Estimates, from a fitted model

# ML-estimated highest phonon frequency [THz]; ML-estimated energy of formation [eV atom⁻¹]; ML-estimated Hill shear modulus [gigapascals]
KAuAs2 = 8.2 -0.31 11.6
Br4N6O2 = 46 0.18 4.90
CeInO3 = 17 -2.90 59
monoclinic NbCl2Al (C2/m, monoclinic) = 15 -1.22 21.1
CrGeO3 = 23 -2.08 73
Ca4Bi4O11 (Cmmm) = 18 -2.09 38.4
La2W2O3 = 16 -2.28 63
Ti2AlC0.05N0.95 = 18 -1.19 117